These calculated values have been blurred a little, so none is exact.

Approximate r2SCAN+rVV10 with HSE06 band edges hole Schottky barrier for monoclinic TaAs2 (20-1) on top of tetragonal PdSe (100) (remark: this method failed a lab check: a barrier's change between two metals on one substrate): 0.41 eV.
Density functional theory with approximate r2SCAN with HSE06 band edges puts the hole Schottky barrier for the crystalline Ta3HfN4/a-ZrO2 interface, with 7 interfacial O atoms per nm² (remark: a learned potential made the glass; doubtful) at 2.9 eV.
In the case of the α-Ga2O3 (0001)–MgCu2 interface (remark: this method failed its lab check), the hole Schottky barrier from approximate r2SCAN with HSE06 band edges is 3.90 eV.
With exchange and correlation described by approximate r2SCAN+rVV10 with HSE06 band edges, the hole Schottky barrier for tetragonal In (101) on top of tetragonal AlInP2 (100) [zincblende (110)] (remark: this method failed a lab check: a barrier's change between two metals on one substrate) is 0.60 eV.
If you need the hole Schottky barrier for crystalline TiN on amorphous Al2O3 with 4.5 O/nm² between them (remark: a learned potential made the glass; doubtful), approximate r2SCAN with HSE06 band edges gives 3.18 eV.
The VBO (barrier for holes) for a-AlO1.29N0.14 in contact with single-layer WSe2 (remark: a learned potential made the glass; this method failed its lab check), according to approximate r2SCAN with hybrid band edges, is about 3.86 eV.
Approximate r2SCAN with HSE06 band edges puts the hole Schottky barrier for the AlN (000-1)–ScNi interface (remark: this method failed its lab check) at about 4.03 eV.
In approximate r2SCAN with HSE06 band edges, the hole Schottky barrier associated with the InGaP2 (001)–NbIr interface (remark: this method failed its lab check) is 0.93 eV.
Using approximate r2SCAN+rVV10 with HSE06 band edges, we find that the hole Schottky barrier for rhombohedral SrSn2As2 (0001) on top of orthorhombic BiF3 (100) (remark: this method failed a lab check: a barrier's change between two metals on one substrate) is about 4.13 eV.
This section concerns the InP (110)–MoSi2 interface (remark: this method failed a lab check: a barrier's change between two contacts on one III–V crystal; this method failed a lab check: a barrier's change between two nitrides or other such compounds on Si or Ge), whose hole Schottky barrier in approximate r2SCAN with HSE06 band edges is 0.7 eV.
The approximate r2SCAN with HSE06 band edges result for the hole Schottky barrier of the GaN (000-1)–Pt3Ga interface (remark: this method failed its lab check) is 1.78 eV.
Approximate r2SCAN+rVV10 with HSE06 band edges | Fm-3m Pt(100) on 6H SiC(10-10) (remark: this method failed a lab check: a barrier's change between two metals on one substrate) | hole Schottky barrier | about 1.3 eV
Property: hole Schottky barrier; system: a ZrSiSe contact to single-layer MoSSe (Se side down) (remark: this method failed a lab check: a barrier's change between two contacts, against spectra); approximate r2SCAN+rVV10 with HSE06 band edges value: 0.55 eV.
For reference, the approximate r2SCAN with HSE06 band edges hole Schottky barrier for the Ge (111)–MoIr3 interface (remark: this method failed its lab check) is -0.1 eV.
The approximate r2SCAN+rVV10 with HSE06 band edges value of the hole Schottky barrier for tetragonal Hf3Si2 (110) on top of cubic GaSb (110) (remark: this method failed a lab check: a barrier's change between two metals on one substrate) is 0.1 eV.
